Estimates, from a fitted model

NdInGeO<sub>5</sub> -> ML-estimated modulus of elasticity: 129 gigapascals
AgAl<sub>5</sub>S<sub>8</sub> [Fd-3m, #227] -> ML-estimated in-plane lattice constant: 10.5 Å
CeB<sub>5</sub>O<sub>11</sub>Cl -> ML-estimated band gap: 5.17 eV
GdMn<sub>2</sub>V<sub>5</sub>O<sub>16</sub> -> ML-estimated C12: 62 GPa
KAsHO<sub>3</sub>F -> ML-estimated atomic volume Ω: 14.71 Å³/atom
BaLaCuS<sub>3</sub> -> ML-estimated band gap: 2.75 eV
Mg2Sn0.3Si0.7S4 -> ML-estimated highest phonon frequency: 525 cm⁻¹
K<sub>2</sub>IrO<sub>3</sub> -> ML-estimated band gap: 0.02 eV
K<sub>4</sub>CdOs<sub>2</sub>Br<sub>14</sub> -> ML-estimated Poisson's ratio: 0.23
BaNi3Sn4O12 -> ML-estimated modulus of elasticity: 210 gigapascals
N<sub>0.81</sub>W<sub>0.19</sub>V<sub>2</sub> [Pmn2<sub>1</sub>, #31] -> ML-estimated Debye temperature: 634 K
Ba<sub>2</sub>NdMn<sub>2</sub>NbO<sub>8</sub> -> ML-estimated C12: 104 GPa